{"compound": "Mg3BaSe4", "space_group": "P4/mmm", "method": "ML-r2SCAN+rVV10 shifted to the HSE06 gap", "long-wavelength refractive-index anisotropy": 0.040}
{"compound": "BiAg2RbCl6", "space_group": "R-3", "method": "ML-r2SCAN+rVV10 shifted to the HSE06 gap", "long-wavelength refractive-index anisotropy": 0.045}
{"compound": "Au2MgO4", "space_group": "R-3m", "method": "ML-r2SCAN shifted to the HSE06 gap", "long-wavelength refractive-index anisotropy": 0.43}
{"compound": "VCs2F8", "space_group": "C2/m", "method": "ML-r2SCAN shifted to the HSE06 gap", "long-wavelength refractive-index anisotropy": 0.124}